Estimated by a model fitted to DFT

At the ML-predicted r2SCAN+rVV10 level, praseodymium scandate (101) [Pnma] deposited on antimony trisulfide (100) [Pnma] shows a work of interfacial separation of 0.7 J m⁻².

According to ML-predicted r2SCAN+rVV10, ScNi2(100) [Fd-3m] deposited on palladium ditelluride (0001) [P-3m1] has a work of interfacial separation of 2.7 J m⁻².

At the ML-predicted r2SCAN+rVV10 level, YZn(100) [Pm-3m] deposited on Ru2Si(010) [Pnma] shows a work of interfacial separation of 3.6 J m⁻².

According to ML-predicted r2SCAN+rVV10, gallium selenide (0001) [P-6m2] deposited on YCuS2(100) [Pnma] has a work of interfacial separation of 0.3 J m⁻².

According to ML-predicted r2SCAN+rVV10, Pm-3m NbO(110) on Cmcm ZrGe2(021) has a work of interfacial separation of 2.4 J m⁻².

According to ML-predicted r2SCAN+rVV10, CoPt(100) [P4/mmm] deposited on titanium aluminide (110) [P4/mmm] has a work of interfacial separation of 4.8 J m⁻².

At the ML-predicted r2SCAN+rVV10 level, indium(001) [I4/mmm] deposited on tantalum digermanide (10-10) [P6_222] shows a work of interfacial separation of 1.9 J m⁻².

At the ML-predicted r2SCAN+rVV10 level, KHoS2(10-14) [R-3m] deposited on aluminum arsenide (110) [F-43m] shows a work of interfacial separation of 0.7 J m⁻².

According to ML-predicted r2SCAN+rVV10, Im-3m Li(110) on P4/nmm TmOI(001) (remark: this method failed a lab check: work of separation) has a work of interfacial separation of 0.7 J m⁻².

According to ML-predicted r2SCAN+rVV10, potassium fluoride (100) [Fm-3m] deposited on NbRuSb(100) [F-43m] has a work of interfacial separation of 0.5 J m⁻².

At the ML-predicted r2SCAN+rVV10 level, Pnnm Pd2B(010) on P6/mmm BaAg5(10-10) shows a work of interfacial separation of 2.1 J m⁻².

At the ML-predicted r2SCAN+rVV10 level, Fd-3m Fe3O4(100) on Fm-3m NdSe(100) shows a work of interfacial separation of 2.5 J m⁻².